Estimates for ideal, clean interfaces

We ran ML-estimated r2SCAN+rVV10 on NiAl(110) bonded to 4H-structured SiC(10−10) (remark: this method failed its lab check) and found that its work of separation is 2.55 J/m².